Surrogate-model predictions

{"formula": "P3221 CaIr2P2(0001) on P-3m1 ZrSe2(0001)", "xc": "ML-r2SCAN+rVV10", "interfacial work of separation [J m⁻²]": 0.95}
{"formula": "MoP(101̄1)/As₂S₃(010) stack", "xc": "ML-r2SCAN+rVV10", "remark": "this method failed a lab check: work of separation", "interfacial work of separation [J m⁻²]": 1.24}
{"formula": "Fm-3m Au(111) on Cmcm BaCu4S3(010)", "xc": "ML-r2SCAN+rVV10", "remark": "this method failed a lab check: work of separation", "interfacial work of separation [J m⁻²]": 0.74}
{"formula": "SrSn(010)/Ti₆O(101̄0) stack", "xc": "ML-r2SCAN+rVV10", "interfacial work of separation [J m⁻²]": 1.89}